Estimates, from a fitted model

# ML-estimated refractive index; ML-estimated atomic volume [Å³]; ML-estimated band-gap energy [eV]; ML-estimated heat of formation [eV atom⁻¹]; ML-estimated melting point [K]
F2GaKNi2O3, 1.72, 12.71, 3.89, -2.07, 1637
Na1.8Ag0.2BeF4, 1.30, 12.24, 5.72, -3.12, 814
BeGa2S4, 2.33, 19.17, 3.83, -1.03, 1443
Mn4P4H2S3O24, 1.60, 11.73, 6.13, -2.05, 948
AgAl2C2N4Rb, 1.75, 17.74, 3.89, -0.51, 951
NaCdCl3, 1.68, 24.2, 5.11, -1.65, 697
Cl3KMg, 1.62, 24.2, 7.95, -2.29, 831
RbZn4BP2O11, 1.65, 12.99, 5.17, -2.33, 1358
RbZnHfF7, 1.46, 14.62, 8.29, -3.48, 1087
K2BaP4O12, 1.54, 15.18, 7.38, -2.70, 1126
K3FeO8, 1.75, 14.73, 1.96, -1.11, 701
KAgC2O2, 1.80, 16.31, 3.08, -0.82, 819
Ca3SnH8N4Br6, 1.81, 17.77, 3.39, -1.07, 757
CsPSe2O9, 1.61, 15.87, 4.73, -1.41, 728
Zn0.99Mn0.01O, 1.98, 12.06, 3.31, -1.82, 2100
La3Ga5O12, 1.94, 13.28, 4.25, -2.85, 1933
tetragonal Sb2PdF8 (P4/mcc), 1.63, 15.90, 2.69, -2.11, 611
Na0.92Li0.08I, 1.80, 33.3, 5.63, -1.48, 851
Li2Mn2S3O12, 1.58, 11.90, 6.07, -1.95, 1031
CuAg12Cl4N2O2, 2.44, 17.99, 1.44, -0.13, 864
CdI, 2.51, 33.8, 2.48, -0.51, 691
(NH4)2Ca2(SeO4)3, 1.66, 11.27, 4.94, -1.27, 709
triclinic Rb2VO2Cl4·2H2O (P-1), 1.67, 18.00, 2.79, -1.60, 492
Mg2P2H4O9, 1.56, 9.48, 7.94, -2.27, 964
Rb2Cu2(SeO4)3, 1.70, 15.37, 2.69, -1.11, 898
Mg0.76Cd0.24Se, 2.17, 26.5, 3.30, -1.29, 1551
Bi2Te1.8199S0.7834Se0.3358I0.02, 5.55, 31.2, 0.34, -0.23, 894
cubic Cs2Mn2S3O12 (P213), 1.58, 15.38, 5.65, -1.97, 1057
orthorhombic Ca5Si2As6 (Pbam), 3.25, 24.3, 1.13, -1.00, 1574
Na1.5Li0.5WO6H4, 1.62, 11.33, 4.56, -1.67, 661
Ba4YbB3O10, 1.75, 14.83, 3.72, -3.22, 1837